The numbers that follow are not calculations or measurements: all are machine-learned estimates of what the specified method would give. Some random noise has been added.

Question: For the Ti_i defect immediately neighbouring an extra W atom between lattice sites in rutile TiO2, what is the binding energy (cost of moving the two defects far apart, all species neutral) in ML-estimated HSE06? Answer: -1.02 eV.
The ML-estimated HSE06 pair binding energy (neutral charge states, negative if unbound) for the first-neighbour pair formed by W substituting for Sn and one Nb atom in an interstitial position in SnO is 0.29 eV.
System: Ru on the Si sublattice as a nearest neighbour of one Ge atom in place of a host Si atom in hafnon, HfSiO4; functional: ML-estimated HSE06; binding energy (separated minus paired, all defects neutral): 1.1 eV.
Next is the Si-on-As substitution in the first coordination shell of substitutional F on the As site in In0.5Ga0.5As, with In and Ga in alternate (001) planes (the real alloy is mostly random), where ML-estimated HSE06 puts the association energy (energy released on pairing, with all species neutral) at 0.9 eV.
In the ML-estimated HSE06 description of the nearest-neighbour pair of Na at an interstitial site and a single H interstitial in GaN, the pair dissociation energy (energy needed to split the neutral pair into isolated neutral defects) is 1.5 eV.
The predicted defect-pair binding energy for the Zr_i defect adjacent to Ti on the Ga sublattice in GaP (remark: all defects neutral), using ML-estimated HSE06, is 1.13 eV.
Property: neutral complex binding energy; system: the product of a single Ru interstitial falling into a single As vacancy in AlAs (F-43m); ML-estimated HSE06 value: 2.9 eV.
The neutral-pair binding energy obtained with ML-estimated HSE06 for substitutional Te on the Se site immediately neighbouring a single N adatom in monolayer MoSe2 is 0.4 eV.
